Machine-learning estimates for real and hypothetical materials

compound  symmetry  theory  remark  estimated band gap [eV]
B₂Ti₃O₉  #148  ML-HSE06  -  4.0
iridium gold indium oxide (IrAuIn₂O₄)  #187  ML-HSE06  -  0.3
Sr2CaNpN4  Fmm2  ML-HSE06  -  2.4
zinc iron bismuth oxide (Zn₂FeBi₃O₈)  #166  ML-HSE06  -  2.5
Na₄TlSbCl₁₂  #123  ML-HSE06  -  2.1
lithium silver gallium fluoride (LiAg₂GaF₆)  #14  ML-HSEsol  -  4.2
Ba₇Sr₇NiAg₁₄F₄₄  #164  ML-HSE06  -  3.7
scandium cobalt sulfide (Sc₅CoS₃)  #6  ML-HSE06  -  0.0
Ag₇FeV₇SiF₄₈  #12  ML-HSE06  -  0.8
CoTeOCl₇  #8  ML-HSE06  -  2.2
calcium magnesium oxide (Ca₅MgO₆)  #156  ML-HSE06  -  5.3
potassium dysprosium rhenium oxide (K₆Dy₂Re₂O₁₁)  #134  ML-HSE06  4f levels left out  1.2
lead aluminum telluride (Pb₃AlTe₄)  #123  ML-GW (G₀W₀@r²SCAN)  -  0.5
Ba5Ti3Sn2S15  P-6  ML-DD-r²SCANH with spin-orbit coupling  -  1.8
cadmium gallium telluride (Cd₂Ga₂Te₅)  #5  ML-HSE06  -  1.7
rubidium strontium plutonium oxide (Rb₂SrPu₃O₁₂)  #2  ML-HSE06  -  2.5
SrCaGa₂Si₂N₆  #1  ML-DD-r²SCANH with spin-orbit coupling  -  5.0
silver magnesium fluoride (Ag₂Mg₃F₈)  #12  ML-HSE06  -  4.4
C₁₂H₇N₂O₇Pr  #9  ML-HSE06  4f levels left out  3.8
Cs2Ni(CN)4  I4/mcm  ML-HSE06  -  3.6
SeO (selenium monoxide)  #19  ML-G0W0 with spin-orbit coupling  -  2.9
Ba₄Zr₂SnTeO₁₂  #146  ML-HSE06  -  3.4
strontium silver chromium selenide (SrAgCrSe₃)  #6  ML-HSE06  -  0.8
K₂Ti₂O₅ (potassium dititanate)  #12  ML-HSE06  -  5.1
thallium strontium indium chloride (Tl₂SrInCl₅)  #36  ML-HSE06  -  3.3
Zn₂GaO₂N  #186  ML-DD-r²SCANH with spin-orbit coupling  -  3.2
RbTaO₃ (rubidium tantalate)  #99  ML-DD-RSH-CAM with spin-orbit coupling  -  4.8
strontium titanium ruthenium oxide (Sr₁₅Ti₆Ru₄O₃₅)  #71  ML-HSE06  -  0.1
Cs₄MgZr₅Nb₂O₁₈  #139  ML-HSE06  -  3.8
barium palladium silicide (BaPd₆Si₄)  #187  ML-HSE06  -  0.0
Ge₄Ti₃O₁₀  #139  ML-HSE06  -  1.9
Rb4OCl2  I4/mmm  ML-GW (G₀W₀@r²SCAN)  -  2.9